a-SiN:H (49 at.% Si, 5 at.% N and 46 at.% H, density 2.393 g/cm³)
functional: ML-r2SCAN+rVV10
remark: a learned potential made the glass
Young's modulus: 108 GPa

Fr3RuH7 (Fmm2), (101) surface, from the bulk band edges
functional: ML-HSE06 hybrid DFT
ionisation energy: 3.75 eV

tetragonal FeLaBN (112) surface (P4/nmm)
functional: ML-DFT-LDA
work function Φ: 2.97 eV

orthorhombic Cs2PoOF4 (Cmcm)
functional: ML-r2SCAN meta-GGA
predicted bandgap: 5.01 eV